1. CuFeF6 (space group Fm-3m, #225): ML-HSE ion-clamped dielectric constant 3.55
2. K2LiSi4As5Te2 (space group Cmc21, #36): ML-r²SCAN electronic contribution to the dielectric constant from r2SCAN 7.45